formula; space group; case; functional; remark; result
amorphous SiO₂/HfO₂ interface modified by an oxide layer of 75 at.% Pm and 25 at.% Sm on a cation basis; -; -; ML-r2SCAN; "a learned potential made the glass; this method failed a lab check; the HfO2 is largely crystalline"; ΔV_th -0.540 V
amorphous Se-Zn (31 at.% Zn, balance Se); -; -; ML-r²SCAN with HSE06's shift; "a learned potential made the glass; this method failed a lab check"; estimated Tauc gap 1.61 eV
Pt2TiSi; Pnma; (110) surface; ML-r2SCAN; -; surface energy σ 1.69 J m⁻²
BaSc2SnSe6; Pccm; -; ML-r2SCAN; -; estimated bandgap 0.57 eV
Sr₁₃Ga₆Si₈O; C2/m; (111̄) surface plane; ML-r2SCAN; -; workfunction 2.68 eV
SrCa₂Ge₃O₉; P1̄; (011̄) surface plane, from the bulk band edges; ML-HSE06; -; E_vac − E_VBM 7.76 eV
amorphous Te-Sb-Si-S (20 at.% Sb, 16 at.% Si and 9 at.% S, balance Te); -; -; ML-HSE06; a learned potential made the glass; estimated bandgap without tail states 1.66 eV
amorphous B44La30Co26 oxide; -; -; ML-r²SCAN+rVV10; a learned potential made the glass; mass density ρ_m 4.73 g/cm³